# Neural-network predictions for possibly hypothetical materials

Calculations on InPSe2Te2 (No. 1) with ML-r2SCAN+rVV10 yield a predicted least direct gap slope with log volume of 2.3 eV. Calculations on TeZnGe2S4 (No. 82) with ML-DFT (r2SCAN) yield a largest clamped film e31f of 0.17 C/m².